Machine-learning estimates, not calculations

Compound & Case & Functional & Result \\
\hline
theta-Al2O3 & single Si atom replacing Al immediately neighbouring the Se_O substitutional defect & estimated HSE06 & fixed-charge binding energy for Se_O(0) + Si_Al(-1) → Se_O–Si_Al(-1) 0.94 eV \\
monoclinic HfO2 & C on the O sublattice immediately neighbouring Co at an interstitial site & surrogate HSE06 & binding energy, neutral complex from neutral partners 3.17 eV \\
wurtzite GaN & Mg_Ga-Si_N pair & ML-estimated HSE06 & binding energy (positive if they attract) (Mg_Ga(-1) + Si_N(+3) → Mg_Ga–Si_N(+2)) 2.19 eV \\